Machine-learning estimates, not calculations

Calculations on Pm-3m HoHg(111) on P63/mmc MoSe2(0001) with estimated r²SCAN+rVV10 (remark: this method failed a lab check: work of separation) yield a W$_{sep}$ of 1.32 J/m2. With estimated r²SCAN+rVV10, we obtain for the SrMg$_2$Sb$_2$(0001) (P$\bar{3}$m1)/Ac$_2$O$_3$(0001) (P$\bar{3}$m1) interface a W$_{sep}$ of 0.95 J/m2. With estimated r²SCAN+rVV10, we obtain for the Cu(111) (Fm$\bar{3}$m)/GaP(110) (F$\bar{4}$3m) interface (remark: this method failed a lab check: work of separation) a W$_{sep}$ of 1.77 J/m2. Calculations on the PtSn(10$\bar{1}$1) (P6$_3$/mmc)/Ni$_3$Se$_2$(01$\bar{1}$2) (R32) interface with estimated r²SCAN+rVV10 yield a W$_{sep}$ of 1.28 J/m2. With estimated r²SCAN+rVV10, we obtain for the Fe$_2$B(211) (I4/mcm)/Y$_2$C(10$\bar{1}$4) (R$\bar{3}$m) interface a W$_{sep}$ of 3.14 J/m2. With estimated r²SCAN+rVV10, we obtain for CuZn(110) on TiSi$_2$(001) (C49 structure) (remark: this method has passed no lab check, and failed one on pairs that react) a W$_{sep}$ of 2.56 J/m2. Calculations on the TiSi$_2$(111) (Fddd)/V$_3$Si(110) (Pm$\bar{3}$n) interface with estimated r²SCAN+rVV10 yield a W$_{sep}$ of 5.11 J/m2. Calculations on I41md NbP(001) on P4/mmm MnAl(201) with estimated r²SCAN+rVV10 yield a W$_{sep}$ of 3.78 J/m2. With estimated r²SCAN+rVV10, we obtain for I4/mmm ZrH2(101) on Ibam V6Si5(010) a W$_{sep}$ of 2.9 J/m2. With estimated r²SCAN+rVV10, we obtain for the Tl(10$\bar{1}$0) (P6$_3$/mmc)/BaSiO$_3$(001) (P2$_1$2$_1$2$_1$) interface (remark: this method failed a lab check: work of separation) a W$_{sep}$ of 0.5 J/m2. Calculations on Fm-3m TaC(100) on P-3m1 SiTe2(10-10) with estimated r²SCAN+rVV10 yield a W$_{sep}$ of 0.78 J/m2. Calculations on the Dy(0001) (P6$_3$/mmc)/V$_3$Sb(110) (Pm$\bar{3}$n) interface with estimated r²SCAN+rVV10 yield a W$_{sep}$ of 3.5 J/m2. With estimated r²SCAN+rVV10, we obtain for the Ti$_2$AlN(0001) (P6$_3$/mmc)/HfGe$_2$(010) (Cmcm) interface a W$_{sep}$ of 4.63 J/m2. With estimated r²SCAN+rVV10, we obtain for the NbPd$_3$(001) (I4/mmm)/Mg$_3$NF$_3$(100) (Pm$\bar{3}$m) interface (remark: this method failed a lab check: work of separation) a W$_{sep}$ of 1.84 J/m2. With estimated r²SCAN+rVV10, we obtain for the Mo$_2$C(010) (Pbcn)/In(101) (I4/mmm) interface a W$_{sep}$ of 2.63 J/m2. With estimated r²SCAN+rVV10, we obtain for the V$_3$B$_2$(201) (P4/mbm)/Pt$_2$Si(101) (I4/mmm) interface a W$_{sep}$ of 3.57 J/m2.